{"formula": "W2BS", "sg": "P63/mmc, hexagonal", "xc": "ML-r²SCAN", "tensile modulus [GPa]": 281}
{"formula": "TaMoO6", "sg": "Fm-3m", "xc": "ML-r²SCAN", "tensile modulus [GPa]": 261}